# A fitted model's guesses for possibly hypothetical materials (not calculations)

According to ML-r2SCAN+rVV10 with HSE06 band edges, Ag (100)/1L-ZrS2 (remark: this method failed a lab check) has an electron barrier of 0.31 eV.